Estimates, from a fitted model

Table. ML-estimated Debye temperature [K].
Re₃Sn₇ 260
LuNi₀.₄₀₈Cu₀.₂₇₂Si₃.₁₃ 440
Tl₅Te₀.₇₅Hf₂.₂₅ 150
AgInSe4Zn2 220
CsCSO 140
LaSr₀.₂Ba₀.₈NiO₄ 360
GdPPt 260
HoRu3C2 400
Mo0.37V0.63 390
Ti3Cu4F20 330
Si8H2O8Os3S2 370
Ba₂Be₂Ni(SeO)₂ 290
Nd2Ti 190
AgCu₄Sr 270
Zn₀.₂₄Au₀.₇₆ 170
Au₀.₂Pd₀.₈Te₂ 200